Surrogate-model predictions

{"formula": "baddeleyite (ZrO2)", "case": "nearest-neighbour pair of substitutional Ca on the Zr site and the Ba_Zr substitutional defect", "xc": "ML-HSE06", "pair binding energy (Ba_Zr(+1) + Ca_Zr(0) → Ba_Zr–Ca_Zr(+1)) [eV]": 1.45}
{"formula": "polar orthorhombic HfO2", "case": "vacancy of Hf next to interstitial Co", "xc": "estimated HSE06", "binding energy (positive if they attract) (v_Hf(-4) + Co_i(+1) → v_Hf–Co_i(-3)) [eV]": 2.44}
{"formula": "α-Al2O3", "case": "substitutional Mg on the Al sublattice next to a Re atom occupying an Al site", "xc": "surrogate HSE06", "binding energy for E_F pinned at the valence band's top [eV]": 0.72}
{"formula": "hafnon (HfSiO4)", "case": "one Be atom in an interstitial position paired with Si occupying one Hf site at nearest-neighbour distance", "xc": "estimated HSE06", "binding energy (Fermi level at the valence band's top) [eV]": 0.34}
{"formula": "crystalline InGaZnO4, with Ga and Zn ordered in rows", "case": "O occupying one Ga site as a nearest neighbour of one Ti atom in place of a host Zn atom", "xc": "ML-predicted HSE06", "binding energy with pair and constituents neutral [eV]": 1.82}
{"formula": "zinc-blende GaAs", "case": "nearest-neighbor pair of substitutional Zr on the Ga sublattice and a C atom occupying an As site", "xc": "ML-predicted HSE06", "neutral-state association energy [eV]": 1.84}
{"formula": "bixbyite In2O3", "sg": "Ia-3", "case": "Be_In-Mo_In complex", "xc": "surrogate HSE06", "association energy for Be_In(-1) + Mo_In(+2) → Be_In–Mo_In(+1) [eV]": 1.04}
{"formula": "wurtzite ZnO", "case": "Li on Zn's site next to interstitial Zn", "xc": "estimated HSE06", "binding energy associated with Li_Zn(-1) + Zn_i(+2) → Li_Zn–Zn_i(+1) [eV]": 2.31}